Output of a DFT surrogate for real and hypothetical materials (not first-principles results):

[ML-r2SCAN] Zr₅Pd₄ (No. 12): cohesive energy = 5.6 eV per atom
[ML-r2SCAN+rVV10] MgIn15Sb16Ru3W5 (P3m1): cohesive energy = 3.8 eV per atom
[ML-r2SCAN] LaGdC4 (Cmmm): cohesive energy = 6.6 eV per atom
[ML-r2SCAN] Sr₃BeON₂ (No. 123): cohesive energy = 4.6 eV per atom